crystal	symmetry	functional	ε2 at 1.5 eV excluding the intraband (Drude) term
Sc2Pt2Al15	R-3m	ML-r2SCAN meta-GGA	45
Ba6SrTaNb2Cd2O18	Pbam	ML-r2SCAN meta-GGA	0.7
Ba3Sn3Zn2	P4/mmm	ML-r2SCAN meta-GGA	21
Ca2Cu5Si4	C2/m	ML-r2SCAN meta-GGA	17
Zr2WPd	P4/mmm	ML-r2SCAN meta-GGA	30
HfTi3In2C2	P3m1	ML-r2SCAN meta-GGA	20
Ga6Cu3Mo10W15	Cmmm	ML-r2SCAN meta-GGA	36
Ta10Zn9Bi2Ru3	Fdd2	ML-r2SCAN meta-GGA	33
Al3Zn3Ni2Sn4Au6	P-62m	ML-r2SCAN meta-GGA	30
Ba4Sr8Co2Rh	Pbcm	ML-r2SCAN+rVV10	16
CaGaTi2N4	Cmcm	ML-r2SCAN meta-GGA	2.7
HfNbZnGa	R3m	ML-r2SCAN meta-GGA	26
TiSi5	Cmmm	ML-r2SCAN meta-GGA	28
CoPd5	R32	ML-r2SCAN meta-GGA	33
ZrNb2	Fd-3m	ML-r2SCAN meta-GGA	30
Mg6AgCu	Pm-3	ML-r2SCAN meta-GGA	38